Machine-learning estimates, not calculations

orthorhombic TiGe2(010) grown on β′-TaRu(110) / ML-predicted r²SCAN+rVV10 / W_sep: 3.5 J m-2
hexagonal YB2(11-20) grown on cubic TiIr3(111) / ML-predicted r²SCAN+rVV10 / W_sep: 3.6 J m-2
CaCu5-type YCo5(0001) grown on rhombohedral PdCoO2(01-15) / ML-predicted r²SCAN+rVV10 / W_sep: 3 J m-2
R-3m B6As(0001) on Fm-3m Be2C(111) / ML-predicted r²SCAN+rVV10 / W_sep: 1.7 J m-2
Cmcm NiB(010) on Fm-3m NbN(100) / ML-predicted r²SCAN+rVV10 / W_sep: 2.1 J m-2
RuAl(110) on Mo2B(101) (CuAl2 structure) / ML-predicted r²SCAN+rVV10 (remark: this method has passed no lab check, and failed one on pairs that react) / W_sep: 4.6 J m-2
Hf(0001) on La2SiO5(100) (X1 oxyorthosilicate structure) / ML-predicted r²SCAN+rVV10 (remark: this method failed a lab check: a work of adhesion's change between two substrates) / W_sep: 1.6 J m-2
Pm-3m NbIr3(110) on P-6m2 MoP(0001) / ML-predicted r²SCAN+rVV10 / W_sep: 5.5 J m-2
Cmcm Fe3Al2Si4(010) on I4/mcm CuAl2(211) / ML-predicted r²SCAN+rVV10 / W_sep: 2.8 J m-2
trigonal Sc2C(0001) grown on cubic Rb2O(111) / ML-predicted r²SCAN+rVV10 (remark: this method failed a lab check: work of separation) / W_sep: 0.5 J m-2
Fe(110) on WSi2(101) (molybdenum disilicide structure) / ML-predicted r²SCAN+rVV10 (remark: this method has passed no lab check, and failed one on pairs that react) / W_sep: 4.3 J m-2
cubic Ti2C(100) grown on tetragonal Cu2CdSiTe4(001) / ML-predicted r²SCAN+rVV10 (remark: this method failed a lab check: work of separation) / W_sep: 1.8 J m-2
MAX-phase Ti2GaN(0001) grown on bcc Cs(111) / ML-predicted r²SCAN+rVV10 / W_sep: 0.9 J m-2
rhombohedral BiAlO3(11-20) grown on cubic Mg2Ge(110) / ML-predicted r²SCAN+rVV10 / W_sep: 1.9 J m-2
cubic Ir(100) grown on monoclinic Hf2Te(100) / ML-predicted r²SCAN+rVV10 / W_sep: 4.1 J m-2
tetragonal YB4(100) grown on orthorhombic BaCu2Se2(101) / ML-predicted r²SCAN+rVV10 (remark: this method failed a lab check: work of separation) / W_sep: 2.3 J m-2